- triclinic SrSb2F12 (P-1, #2), Te atom occupying a Sb lattice site, in the growth limit that most favours this defect: ML-r²SCAN+rVV10 with HSE06 band edges (remark: further charges may be stable) formation energy E_f of the defect with charge -1 for a Fermi level at the top of the valence band 6.09 eV
- monoclinic Na3GaSn2Te4Se2 (C2, #5), Ga antisite on the Sn site, in the growth limit that most favours this defect: ML-r²SCAN with HSE06 band edges (remark: further charges may be stable) formation energy E_f of the defect with charge -1 for a Fermi level at the top of the valence band 1.15 eV
- tetragonal BVO4 (I-4, #82), Be atom occupying a B lattice site, in the growth limit that most favours this defect: ML-r²SCAN with HSE06 band edges (remark: further charges may be stable) formation energy E_f of the defect with charge -1 for a Fermi level at the top of the valence band 3.27 eV
- monoclinic ordered ZnTe0.5S0.5 (Cm, #8), In atom occupying a Zn lattice site, in the growth limit that most favours this defect: ML-r²SCAN with HSE06 band edges (remark: further charges may be stable) formation energy E_f of the defect with charge -1 for a Fermi level at the top of the valence band 3.00 eV
- monoclinic Cu2HgGeSeS3 (Cm, #8), N atom occupying a S lattice site, in the growth limit that most favours this defect: ML-r²SCAN with HSE06 band edges (remark: further charges may be stable) formation energy E_f of the defect with charge -1 for a Fermi level at the top of the valence band 3.29 eV
- tetragonal Y4Si2O7S3 (I41/amd, #141), H interstitial, in the growth limit that most favours this defect: ML-r²SCAN with HSE06 band edges (remark: further charges may be stable) formation energy E_f of the defect with charge -1 for a Fermi level at the top of the valence band 4.45 eV
- tetragonal Zn3BeTe4 (I-42m, #121), native Te interstitial, in the growth limit that most favours this defect: ML-r²SCAN+rVV10 with HSE06 band edges (remark: further charges may be stable) formation energy E_f of the defect with charge -1 for a Fermi level at the top of the valence band 5.14 eV
- tetragonal Ag2BeGeS4 (I-4, #82), Sb atom occupying a Ge lattice site, in the growth limit that most favours this defect: ML-r²SCAN with HSE06 band edges (remark: further charges may be stable) formation energy E_f of the defect with charge -1 for a Fermi level at the top of the valence band 2.83 eV